Estimates from a network trained on simulations for real and hypothetical materials (not simulated directly)

With an ML model of a dielectric-dependent hybrid+SOC, we obtain for the CaZr0.25Ti0.75O3/AgNb0.75Sb0.25O3 interface, strained to SrTiO3 (001) (remark: this method failed a lab check) a conduction-band offset (AgNb0.75Sb0.25O3 minus CaZr0.25Ti0.75O3) of -0.87 eV.
Calculations on MnTa(PO4)3 [P2_1/c] with ML-DFT-r2SCAN yield a low-frequency dielectric constant of 10.8.
With ML-DFT-r2SCAN, we obtain for Co on BAs(001) an interfacial energy γ of 1.96 J/m^2.
With ML-DFT-r2SCAN, we obtain for MgNi3P [P4mm] an incompressibility of 154 GPa.